These notes report only estimates from a machine-learned model of what the named methods would give, not calculations or measurements. Some random noise has been added.

For Nb on the Si site neighboring S on the Si site in zinc-blende Si₀.₅Ge₀.₅ (F-43m, ordered alloy phase), we find the estimated HSE06 binding energy (positive if they attract) (between neutral defects) to be 0.87 eV.
The estimated HSE06 result for the E_bind for neutral pair from neutral constituents (energy cost of separating the pair) of the Zr_Ge-Sb_Ge complex in diamond-cubic Ge (Fd3̄m, #227) is about 1.4 eV.
If you need the neutral-interstitial binding energy for the ruthenium interstitial bound to a vacancy decorated with four Ga on adjacent substitutional sites in diamond cubic Si, estimated HSE06 gives 1.9 eV.
Our estimated HSE06 estimate of the association energy (neutral defects, energy cost of separating the pair) for C on Ge's site next to Zr on Ge's site in zinc-blende SiGe (F-43m, an ordered alloy) is 0.4 eV.
Estimated HSE06 complex binding energy for neutral pair from neutral constituents (energy cost of separating the pair) for a pair made of substitutional Mg and interstitial Mn in silicon-I: 2.1 eV.
With exchange and correlation described by estimated HSE06, the overall binding energy for a vacant site bordered by one Al and three Sb in substitutional positions in diamond-cubic Ge (remark: all defects neutral) is 5.4 eV.
Estimated HSE06 predicts the Eb for neutral defects (positive means attraction) for Br on Si's site next to interstitial Zr in zinc-blende SiGe (F-43m, an ordered alloy) to be 2.49 eV.
